Calculated results with some random noise added

approximate HSE06 gives In on Si's site next to In on Si's site in silicon a binding energy of the neutral pair of 1.11 eV.

approximate HSE06 gives B on Si's site next to F on O's site in α-quartz SiO2 (P3221) (remark: the host may rearrange around F_O(0)) a binding energy in the neutral charge state of 6.42 eV.

approximate HSE06 predicts that substitutional B on the C site adjacent to one Ge atom in place of a host Si atom in 4H-SiC has a binding energy (positive if they attract) (Fermi level at the conduction band's bottom) of 0.1 eV.

approximate HSE06 gives a complex of a single Ca atom replacing Ga and Li substituting for Ga at nearest-neighbour separation in monoclinic Ga2O3 (remark: the host may rearrange around Ca_Ga–Li_Ga(+1)) a binding energy (positive if they attract) (Ca_Ga(0) + Li_Ga(+1) → Ca_Ga–Li_Ga(+1)) of 1.09 eV.

approximate HSE06 predicts that zirconium substituting for yttrium paired with an oxygen interstitial in bixbyite Y2O3 has a binding energy evaluated at the host's own trapped hole's level of -0.45 eV.

approximate HSE06 predicts that the Ga_Al-N_O complex in alpha-Al2O3 (R-3c) has an energy released by the reaction Ga_Al(0) + N_O(-1) → Ga_Al–N_O(-1) of 0.52 eV.

approximate HSE06 gives a tantalum atom occupying a hafnium site in Hf0.5Zr0.5O2 in hafnia's polar orthorhombic form, with Hf and Zr in alternate (001) planes a transition level above valence band (0/-1) of 5.22 eV.

approximate HSE06 predicts that Sc replacing an Al atom beside Sc in place of one Al atom in wurtzite AlN has a neutral-state association energy of -0.31 eV.